Estimated by a model fitted to DFT

compound	space group	case	method	remark	result
diamond (C)	-	Bi on C's site next to In on C's site	surrogate HSE06	shallow levels aren't counted	position of the 0/-1 level above the VBM 4.44 eV
α-quartz SiO2	-	As_O-V_Si pair	ML-HSE06	shallow levels aren't counted	ε(-1/-3) referenced to the valence band edge 6 eV
wurtzite AlN	P63mc	Mn on Al's site next to Sc on Al's site	ML-HSE06	shallow levels aren't counted	E(0/-1) − E_VBM 2.34 eV
diamond cubic Si	-	complex of substitutional Ag on the Si sublattice and C at a Si site	ML-predicted HSE06	shallow levels aren't counted	position of the +1/0 level above the VBM 0.11 eV
monoclinic HfO2	P21/c	complex of Na substituting for Hf and the Li-on-Hf substitution at nearest-neighbour separation	ML-HSE06	shallow levels aren't counted	transition level above valence band (-2/-4) 2.05 eV
SiGe, ordered as zinc blende (the real alloy is random)	-	Zr-on-Si substitution paired with Bi substituting for Si at nearest-neighbour distance	ML-HSE06	shallow levels aren't counted	+1/-1 level, VBM-referenced 1 eV
4H-SiC	-	interstitial F next to interstitial Na	ML-HSE06	shallow levels aren't counted	thermodynamic +2/0 level above the valence band 0.57 eV
c-In2O3	-	C at an O site next to an extra, interstitial Cu atom	surrogate HSE06	shallow levels aren't counted	ε(+5/+3) − E_V 1.71 eV
bixbyite Sc2O3	-	Fe_i interstitial next to an extra, interstitial Mn atom	estimated HSE06	shallow levels aren't counted	0/-1 thermodynamic level (from VBM) 5.03 eV
wurtzite GaN	P63mc	H atom at an interstitial site paired with an O_i interstitial	ML-predicted HSE06	shallow levels aren't counted	ε(+1/-1) referenced to the valence band edge 2.03 eV
monoclinic ZrO2	-	Nb atom occupying a Zr site paired with Nb replacing a Zr atom	surrogate HSE06	shallow levels aren't counted	thermodynamic 0/-1 level above the valence band 4.4 eV
bixbyite Y2O3	-	nearest-neighbour pair of a single Li atom replacing Y and Mo substituting for Y	ML-estimated HSE06	shallow levels aren't counted	-2/-3 ionization level above the VBM 5.5 eV
zinc-blende GaAs	-	complex of Ag in place of one Ga atom and substitutional Be on the Ga sublattice	surrogate HSE06	shallow levels aren't counted	ε(0/-1) − E_V 0.12 eV
bulk 2H-WSe2	-	single Na atom replacing W immediately neighbouring the F_i defect	ML-HSE06	shallow levels aren't counted	0/-1 ionization level above the VBM 0.38 eV
zinc-blende GaP	-	La at a site normally held by Ga directly beside P occupying one Ga site	estimated HSE06	shallow levels aren't counted	+2/+1 ionization level above the VBM 1.08 eV
hexagonal GeO2	-	Ta on the Ge site next to the Ge vacancy	ML-HSE06	shallow levels aren't counted	transition level above valence band (+2/+1) 0.59 eV
α-Al2O3	R-3c	nearest-neighbor pair of Li in place of one Al atom and F replacing an O atom	ML-HSE06	shallow levels aren't counted	0/-1 level relative to the VBM 1.14 eV
β-Si3N4	-	single Cd atom replacing Si immediately neighbouring one Na atom in an interstitial position	ML-predicted HSE06	shallow levels aren't counted	ε(-1/-3) above the valence band maximum 5.72 eV
zinc-blende ZnS	-	F substituting for S in the first coordination shell of the Co_i defect	estimated HSE06	shallow levels aren't counted	ε(+2/0) − E_V 1.96 eV
β-Ga2O3	C2/m	extra Cu atom between lattice sites paired with the La-on-Ga substitution at nearest-neighbour distance	ML-HSE06	shallow levels aren't counted	thermodynamic +2/+1 level above the valence band 1.87 eV
InGaZnO4	P2/m	O at an interstitial site paired with the Ba_Zn substitutional defect at nearest-neighbour distance, an ordered alloy	surrogate HSE06	shallow levels aren't counted	transition level above valence band (+2/+1) 0.4 eV
rutile TiO2	-	1NN complex of the Li_i defect with Cl occupying one O site	ML-HSE06	shallow levels aren't counted	+4/+2 charge-state transition energy above the VBM 0.44 eV
Hf0.5Zr0.5O2 in hafnia's polar orthorhombic form, with Hf and Zr in alternate (001) planes	-	one Al atom in place of a host Hf atom as a nearest neighbour of Fe substituting for Zr	estimated HSE06	shallow levels aren't counted	energy of the +1/0 transition above the valence band top 0.87 eV
wurtzite ZnO	P63mc	one Re atom in place of a host Zn atom paired with the F-on-O substitution at nearest-neighbour distance	ML-estimated HSE06	shallow levels aren't counted	thermodynamic +2/+1 level above the valence band 2.29 eV